compound & space group & system & method & defect formation energy [eV] \\
\hline
orthorhombic Mg$_{5}$B$_{4}$ & Immm, #71 & V$_\text{B}^{0}$, μ_B at the B-rich limit & ML-r2SCAN & 1.82 \\
cubic IrMgSr$_{4}$ & F-43m, #216 & V$_\text{Ir}^{0}$, μ_Ir at the Ir-rich limit & ML-r2SCAN & 0.99 \\
cubic W & Pm-3n, #223 & V$_\text{W}^{0}$, μ_W at the W-rich limit & ML-r2SCAN & 4.00 \\
monoclinic Y$_{4}$Sb$_{2}$S$_{9}$ & C2/c, #15 & V$_\text{S}^{0}$, μ_S at the S-rich limit & ML-r²SCAN+rVV10 & 2.36 \\
trigonal ordered Ba$_{0.5}$Sr$_{0.5}$MnO$_{3}$ & P31m, #157 & V$_\text{O}^{0}$, μ_O at the O-rich limit & ML-r2SCAN & 2.90 \\
monoclinic ThAg$_{2}$K$_{2}$S$_{4}$ & C2/m, #12 & V$_\text{S}^{0}$, μ_S at the S-rich limit & ML-r2SCAN & 2.68 \\
monoclinic CoZr$_{2}$Ge$_{2}$ & C2/m, #12 & V$_\text{Co}^{0}$, μ_Co at the Co-rich limit & ML-PBEsol & 1.04 \\
Y8P3Te3S & R-3m & neutral Y vacancy, Y-rich & ML-r2SCAN & 1.78 \\
CdZn3Se4 & I-4 & neutral Cd vacancy, Cd-rich & ML-r2SCAN & 3.57 \\
cubic TiCaN$_{2}$ & Fd-3m, #227 & V$_\text{N}^{0}$, μ_N at the N-rich limit & ML-r2SCAN & 1.93 \\
Y4O5 & C2/m & neutral O vacancy, O-rich & ML-r²SCAN+U & 6.82 \\
tetragonal GaRh$_{6}$Ti & P4/mmm, #123 & V$_\text{Ti}^{0}$, μ_Ti at the Ti-rich limit & ML-r2SCAN & 4.56 \\
monoclinic Mo$_{3}$Ni$_{4}$TeO$_{16}$ & C2, #5 & V$_\text{O}^{0}$, μ_O at the O-rich limit & ML-HSE06 & 1.85 \\
PdCu3 & P-1 & neutral Cu vacancy, Cu-rich & ML-r2SCAN & 1.08 \\
GePd2P2 & I4/mmm & neutral P vacancy, P-rich & ML-r2SCAN & 0.75 \\
tetragonal Ti$_{5}$CoSc & P4/mmm, #123 & V$_\text{Ti}^{0}$, μ_Ti at the Ti-rich limit & ML-r2SCAN & 1.68 \\
TbAuGa & Pnma & neutral Ga vacancy, Ga-rich & ML-r2SCAN & 1.97 \\
monoclinic Mn$_{5}$O$_{8}$ & C2/m, #12 & V$_\text{Mn}^{0}$, μ_Mn at the Mn-rich limit & ML-r²SCANh & 5.51 \\
tetragonal Ir$_{3}$Mn & I4/mmm, #139 & V$_\text{Ir}^{0}$, μ_Ir at the Ir-rich limit & ML-r2SCAN & 1.94 \\
MgZr2S4 & P2/m & neutral Zr vacancy, Zr-rich & ML-r2SCAN & 2.22 \\
monoclinic Tc$_{3}$Ba$_{12}$B$_{6}$O$_{19}$ & Cm, #8 & V$_\text{Ba}^{0}$, μ_Ba at the Ba-rich limit & ML-r2SCAN & 2.53 \\
tetragonal InOs$_{4}$Zr$_{5}$ & P4$_{2}$mc, #105 & V$_\text{Os}^{0}$, μ_Os at the Os-rich limit & ML-r2SCAN & 1.33 \\
hexagonal NiO & P6$_{3}$/mmc, #194 & V$_\text{Ni}^{0}$, μ_Ni at the Ni-rich limit & ML-r2SCAN & 2.68 \\
tetragonal Zn$_{3}$ReLa & I4mm, #107 & V$_\text{Re}^{0}$, μ_Re at the Re-rich limit & ML-r2SCAN & 0.71 \\
triclinic Zn$_{3}$Li$_{7}$Cl$_{3}$O$_{5}$ & P-1, #2 & V$_\text{O}^{0}$, μ_O at the O-rich limit & ML-r2SCAN & 4.51 \\
orthorhombic Y$_{2}$O$_{2}$Te & Fddd, #70 & V$_\text{O}^{0}$, μ_O at the O-rich limit & ML-r2SCAN & 6.66 \\
orthorhombic Al$_{7}$Co$_{2}$Fe$_{5}$ & Cmmm, #65 & V$_\text{Al}^{0}$, μ_Al at the Al-rich limit & ML-r2SCAN & 2.45 \\
monoclinic VOCl$_{2}$ & C2, #5 & Va$_\text{Cl}^{0}$, μ_Cl at the Cl-rich limit & ML-r²SCAN+rVV10 & 2.13 \\
monoclinic PbTl$_{7}$Se$_{16}$ & Pm, #6 & V$_\text{Se}^{0}$, μ_Se at the Se-rich limit & ML-r2SCAN & -0.05 \\
hexagonal Ge$_{2}$Nb$_{9}$S$_{6}$ & P-62m, #189 & V$_\text{Nb}^{0}$, μ_Nb at the Nb-rich limit & ML-r2SCAN & 1.46 \\
monoclinic TlCdO$_{3}$ & P2$_{1}$/c, #14 & V$_\text{Tl}^{0}$, μ_Tl at the Tl-rich limit & ML-r2SCAN & 4.84 \\
Au2SiSeS2 & Imm2 & neutral Au vacancy, Au-rich & ML-r2SCAN & 0.38 \\